{"formula": "AuGaSiO5", "sg": "Aem2", "case": "neutral O monovacancy, at the O-rich extreme", "xc": "ML-r²SCAN", "defect formation enthalpy ΔHf [eV]": 2.50}
{"formula": "Ra3Ta2VO9 (0001)", "sg": "P-3m1", "xc": "an ML model of the study of adsorption in HSE06 (starting from r2SCAN's structures)", "DFT-HSE06 adsorption energy of atomic hydrogen [eV]": -0.18}